Estimates, from a fitted model

ML-estimated electrical resistivity [μΩ cm]
ZrNbB4 | 9
Nd2Ni3Si5 | 48
LaN0.7Si1.3 | 79
Mg3YbNi | 31
Ca2Ir3O9 | 200
Nb2Ga0.84As0.16C | 71
TaSnAs | 140
NbSSi | 90